Source of all values: a machine-learned model estimating the named method's output, not calculations or measurements. Some random noise has been added.

Modelling Ni(111) on polar orthorhombic hafnia-type ZrO2(100) with 9.1 atoms of boron per square nanometre trapped beneath the film (remark: this method failed a lab check: a work of adhesion's change between two substrates) with ML-r2SCAN+rVV10, one finds that the relaxed work of separation is 2.1 J/m2.
Within ML-HSE06, the complex binding energy (positive = bound) for neutral pair from neutral constituents for cadmium replacing silicon next to tantalum replacing germanium in zinc blende Si₀.₅Ge₀.₅ (F4̄3m, chemically ordered alloy) comes to 0.9 eV.
The ML-HSE06 prediction for the complex binding energy (neutral pair from neutral constituents, positive means attraction) of Zr on Zn's site next to interstitial B in wurtzite ZnO (P63mc) is 0.1 eV.
Property: relaxed adhesion energy (work per area to split the interface, minimized over which surface keeps the impurity); system: a layer of NiAl(110) on a substrate of YF3(010) with an amount of chromium equivalent to 1/2 ML sandwiched between them (remark: not checked against measurements); ML-r²SCAN value: 0.8 J/m2.
For zinc on the Ge sublattice in the interfacial region of HfSi/Ge(110) (remark: an idealized interface), the interfacial segregation energy (energy at the preferred interface site, taking the semiconductor interior as zero) at the ML-r²SCAN level of theory is -1.07 eV.
Question: For the (Hf$_{Ge}$–Ti$_{Ge}$) defect complex in Ge, what is the binding energy E$_{b}$ (energy cost of separating the pair) for neutral pair from neutral constituents in ML-HSE06? Answer: about 1.11 eV.
Method: ML-r²SCAN; property: segregation energy (final minus initial energy as the dopant leaves the semiconductor interior for the best interface site); structure: selenium at a site normally held by Si at the Si(100) face beneath a layer of BaSi (remark: an idealized interface); value: -3.5 eV.
Note on aluminum on a host lattice site sitting between the Ti2N film and the Si(100) surface (remark: an idealized interface): best-site segregation energy with ML-r²SCAN is -0.90 eV.
If you need the binding energy (positive if they attract) (between neutral defects) for Cr on Ge's site next to interstitial Sc in zinc-blende SiGe (F-43m, an ordered alloy), ML-HSE06 gives 2.3 eV.
Note on the Co(0001)/ZrSiO4(100) boundary decorated with 1.3e15 atoms/cm² of boron (remark: not checked against measurements): relaxed interfacial work of separation with ML-r²SCAN is about 1.4 J/m2.
[ML-r²SCAN] The segregation energy per atom (most stable interface position minus a position inside the semiconductor) for interstitial nitrogen at the Si(100) face beneath a layer of TaS2 (relaxed from COD 9007815) (remark: an idealized interface) is about -0.3 eV.
